Values estimated by a neural network for real and hypothetical materials (not calculations).

1. Li₂TaN₂F (space group Pmmn): ML-HSE06 predicted E_gap 2.45 eV
2. BaS₃(001) (P-42₁m) deposited on Ba₂In₂O₅(100) (Ima2): ML-r2SCAN+rVV10 with HSE06 band edges valence-band offset (BaS₃ minus Ba₂In₂O₅) 0.01 eV
3. Ti₃Ge₂(2 1 1) (space group P4/mbm): ML-r2SCAN+rVV10 surface energy 2.06 J/m^2
4. Co(100) (Fm-3m)/CuCl(110) (F-43m) interface: ML-r2SCAN+rVV10 with HSE06 band edges (remark: this method failed a lab check) ΦBn 1.28 eV
5. BaScSe₂F (space group Fdd2): ML-r2SCAN+rVV10 predicted E_gap 1.73 eV
6. GdMg₃Ni₈ (space group R3m): ML-r²SCAN bulk elastic modulus 133 GPa
7. NbOTe₂ in bilayer form: ML-r2SCAN+rVV10 (remark: this method failed a lab check) W_sep 0.347 J/m^2
8. Si₀.₈₈Zn₀.₁₂O₁.₈₈ glass: ML-r2SCAN+rVV10 (remark: a learned potential made the glass) mass density (ρ) 2.44 g/cm3
9. ZrSiYOxNy glass (Zr:Si:Y = 50:34:16, O:N = 54:46): ML-r2SCAN+rVV10 (remark: a learned potential made the glass) Young's modulus E 137 GPa
10. Ti₆Nb₂Al (space group C2/m): ML-r²SCAN bulk elastic modulus 123 GPa
11. ThO₂(110) (Fm-3m) deposited on CdAs₂O₆(10-10) (P-31m): ML-r2SCAN+rVV10 with HSE06 band edges valence-band offset (ThO₂ minus CdAs₂O₆) 2.15 eV
12. orthorhombic CsAlH₄: ML-HSE06 predicted E_gap 6.30 eV
13. ORu₂Au (space group P4/nmm): ML-HSE06 predicted E_gap 0.00 eV
14. Fe₅Mo₅W₂ (space group I4): ML-r²SCAN plasma frequency ωp 3.13 eV
15. Fe3Ni (space group Cmmm), (021) surface: ML-r²SCAN work function Φ 4.25 eV
16. Ti₂WP₂(1 1 1) (space group P4/mbm): ML-r2SCAN+rVV10 surface energy 2.11 J/m^2